Estimated by a model fitted to DFT

estimated HSE06 hybrid DFT gives the N–B complex (N_i–B_C) in 4H-silicon carbide an E_bind for (B_C–N_i)^{2-} from B_C^{-} + N_i^{-} (energy cost of separating the pair) of -0.34 eV. ML-predicted HSE06 hybrid DFT predicts that the S–Al complex (S_O–Al_Hf) in o-hafnium oxide (space group Pca21) has an E_bind for (Al_Hf–S_O)^{3+} from Al_Hf^{-} + S_O^{4+} (energy cost of separating the pair) of 3.08 eV. ML-estimated HSE06 hybrid DFT predicts that Sc on Ga's site next to Zr on Ga's site in wurtzite GaN (space group P63mc) has an E_bind for (Sc_Ga–Zr_Ga)^{+} from Sc_Ga^{0} + Zr_Ga^{+} (energy cost of separating the pair) of 0.09 eV. ML-HSE06 hybrid DFT predicts that the Ti–O complex (Ti_In–O_In) in bixbyite indium oxide has an E_bind for (O_In–Ti_In)^{3+} from O_In^{2+} + Ti_In^{+} (energy cost of separating the pair) of 0 eV.